Estimated by a model fitted to DFT

Formula & Functional & Remark & Result \\
\hline
MgAu(100)/ThRh$_3$(100) junction & estimated r²SCAN+rVV10 & - & work of separation per unit area 3.6 J/m² \\
sodium(110)/NbRu(101) junction & estimated r²SCAN+rVV10 & - & work of separation per unit area 1.5 J/m² \\
strontium pyrotantalate (010)/lanthanum ferrite (100) junction & estimated r²SCAN+rVV10 & - & work of separation per unit area 1.2 J/m² \\
iron palladium (101)/niobium(100) junction & estimated r²SCAN+rVV10 & - & work of separation per unit area 3.7 J/m² \\
palladium(111)/barium hexafluorostannate (01-12) junction & estimated r²SCAN+rVV10 & this method failed a lab check: work of separation & work of separation per unit area 0.5 J/m² \\
Pnnm OsP2(010) on P212121 GeF2(101) & estimated r²SCAN+rVV10 & - & work of separation per unit area 0.9 J/m² \\
cadmium tin arsenide (100)/thallium indium ditelluride (211) junction & estimated r²SCAN+rVV10 & - & work of separation per unit area 0.5 J/m² \\
BaMoO$_3$(111)/Bi$_4$Se$_3$(0001) junction & estimated r²SCAN+rVV10 & - & work of separation per unit area 1.9 J/m² \\
Ga(010) on CoSi(110) (FeSi structure) & estimated r²SCAN+rVV10 & this method has passed no lab check, and failed one on pairs that react & interface separation energy 2.2 J/m² \\
trigonal lanthanum oxide (0001)/hexagonal zinc sulfide (0001)A [4H polytype] junction & estimated r²SCAN+rVV10 & - & work of separation per unit area 0.4 J/m² \\
gold(100)/nickel monosilicide (111) junction & estimated r²SCAN+rVV10 & - & work of separation per unit area 2.8 J/m² \\
Fd-3m C(111) on I-42d CuPN2(100) & estimated r²SCAN+rVV10 & - & work of separation per unit area 3.8 J/m² \\
iron(110) on top of Ta-terminated tantalum diboride (0001) & estimated r²SCAN+rVV10 & this method has passed no lab check, and failed one on pairs that react & interface separation energy 5.1 J/m² \\
Ge$_2$As$_2$Te$_5$(0001)/lithium fluoride (100) junction & estimated r²SCAN+rVV10 & - & work of separation per unit area 0.2 J/m² \\
β-Co(110)/Sr$_2$Sn(100) junction & estimated r²SCAN+rVV10 & this method failed a lab check: work of separation & work of separation per unit area 1.8 J/m² \\
Pbcn V2C(110) on Cmc21 MoP2(010) & estimated r²SCAN+rVV10 & - & work of separation per unit area 4.5 J/m² \\
HfW$_2$(110)/Mo$_3$Te$_4$(10-11) junction & estimated r²SCAN+rVV10 & - & work of separation per unit area 2.5 J/m² \\
tetrapalladium sulfide (100)/ruthenium(10-10) junction & estimated r²SCAN+rVV10 & - & work of separation per unit area 4.1 J/m² \\
Fm-3m TaC(100) on Pnma PbBr2(100) & estimated r²SCAN+rVV10 & this method failed a lab check: work of separation & work of separation per unit area 0.6 J/m² \\
SrTiN$_2$(001)/NbRuSb(100) junction & estimated r²SCAN+rVV10 & - & work of separation per unit area 1.2 J/m² \\
cadmium(0001)/copper diselenide (101) junction & estimated r²SCAN+rVV10 & - & work of separation per unit area 0.8 J/m² \\
Zn(0001) on Ga2O3(11−20) (corundum structure) & estimated r²SCAN+rVV10 & this method failed a lab check: a work of adhesion's change between two substrates & interface separation energy 0.7 J/m² \\
V$_3$Ge(110)/indium antimonide (100) junction & estimated r²SCAN+rVV10 & this method failed a lab check: work of separation & work of separation per unit area 3 J/m² \\
platinum(100)/bismuth triiodide (01-12) junction & estimated r²SCAN+rVV10 & this method failed a lab check: work of separation & work of separation per unit area 1.7 J/m² \\